Crystal & Functional & Remark & Result \\
\hline
amorphous Ga29Ge9S48As14 & ML-r2SCAN+rVV10 & a learned potential made the glass & ΔE$_{form}$ -0.5 eV per atom \\
amorphous SiO2/HfO2 with an oxide layer of 75% Rb and 25% Al & ML-r2SCAN & a learned potential made the glass; this method failed a lab check; the HfO2 is largely crystalline & gate threshold voltage shift -1.63 V \\
amorphous Hf0.9Al0.1O1.95 on Si & ML-r2SCAN with hybrid band edges & a learned potential made the glass; this method failed a lab check & conduction band discontinuity (barrier for electrons) 1.5 eV \\
glassy GeOxNy (O:N = 55:45) & ML-r2SCAN & a learned potential made the glass & low-frequency dielectric constant 9 \\